# Predictions of a model fitted to DFT for possibly hypothetical materials (not first-principles results)

ML-r²SCAN+rVV10 gives the (001) surface of Mn₂InCrS₆ (C2/c) a surface energy γ of 0.67 J/m2.